Predictions of a model fitted to DFT for possibly hypothetical materials

[ML-DD-r2SCANH with spin-orbit coupling] BiPO4 in #97: predicted band gap = 5.51 eV
[ML-GW (G0W0 from r2SCAN)] Ge4AsSe3O3 in #6: predicted band gap = 2.10 eV
[ML-DFT-HSE06] Ag3O4 in #14: predicted band gap = 0.75 eV
[ML-DFT-HSE06] GaScF6 in #225: predicted band gap = 9.16 eV
[ML-DFT-HSE06] BaZrCuS2O2 in #4: predicted band gap = 1.26 eV
[ML-DFT-HSE06] CuAg23H6S8Br2 in P-1: predicted band gap = 1.26 eV
[ML-DFT-HSE06] Rb4SrCa5PbBr18 in P2/m: predicted band gap = 5.06 eV
[ML-DFT-HSE06] K2Sn2Te5 in #15: predicted band gap = 1.19 eV